Surrogate-model predictions

According to ML-HSE06, the (Be_Si + Sc_Si) complex in α-quartz silica (remark: shallow levels aren't counted) has a trap level Et − Ev (2-/3-) of 4.81 eV. At the estimated HSE06 level, Mg on Sn's site next to N on O's site in rutile SnO2 in P42/mnm (remark: shallow levels aren't counted) shows a trap level Et − Ev (+/0) of 1.85 eV. At the ML-estimated HSE06 level, the (B_Si + K_i) complex in beta-silicon nitride in P63/m, #176 (remark: shallow levels aren't counted) shows a trap level Et − Ev (+/0) of 0.4 eV. According to ML-estimated HSE06, the (As_O + Ge_Zn) complex in ZnO (zinc oxide) (remark: shallow levels aren't counted) has a trap level Et − Ev (2+/+) of 0.44 eV. At the estimated HSE06 level, Ba on Hf's site next to P on O's site in HfO2 in Pca21 (remark: shallow levels aren't counted) shows a trap level Et − Ev (-/3-) of 3.32 eV. At the ML-HSE06 level, the (Ca_Ga + Ga_N) complex in GaN (gallium nitride) (remark: shallow levels aren't counted) shows a trap level Et − Ev (0/-) of 2.59 eV. According to ML-predicted HSE06, the (F_Te + W_Zn) complex in ZnTe (zinc telluride) (remark: shallow levels aren't counted) has a trap level Et − Ev (2+/+) of 0.47 eV. According to ML-HSE06, the (Ca_Ti + Cl_O) complex in anatase (titanium dioxide) (remark: shallow levels aren't counted) has a trap level Et − Ev (+/-) of 1.35 eV. According to estimated HSE06, W on Zr's site next to interstitial C in monoclinic ZrO2 in P21/c (remark: shallow levels aren't counted) has a trap level Et − Ev (3-/4-) of 5.17 eV. At the surrogate HSE06 level, Cu on Y's site next to N on O's site in cubic Y2O3 in Ia-3 (remark: shallow levels aren't counted) shows a trap level Et − Ev (3+/2+) of 1.31 eV. At the ML-HSE06 level, the (V_As + Ni_i) complex in cubic boron arsenide in F-43m, #216 (remark: shallow levels aren't counted) shows a trap level Et − Ev (+/0) of 0.54 eV. According to ML-predicted HSE06, the (As_O + P_Hf) complex in ordered Hf0.5Zr0.5O2 in Pc, #7 (chemically ordered alloy) (remark: shallow levels aren't counted) has a trap level Et − Ev (2+/0) of 2.41 eV. At the ML-predicted HSE06 level, a Cr interstitial defect complexed with a vanadium interstitial defect in Si (silicon) (remark: shallow levels aren't counted) shows a trap level Et − Ev (2+/+) of 0.28 eV. At the surrogate HSE06 level, Ba on C's site next to interstitial Li in 4H-SiC in P63mc (remark: shallow levels aren't counted) shows a trap level Et − Ev (+/0) of 1.54 eV. According to ML-HSE06, the (Ba_Mo + F_S) complex in 2H-molybdenum disulfide in P63/mmc, #194 (remark: shallow levels aren't counted) has a trap level Et − Ev (-/2-) of 1.38 eV. According to ML-predicted HSE06, Li on Ge's site next to N on O's site in rutile GeO2 in P42/mnm (remark: shallow levels aren't counted) has a trap level Et − Ev (4+/2+) of 0.7 eV.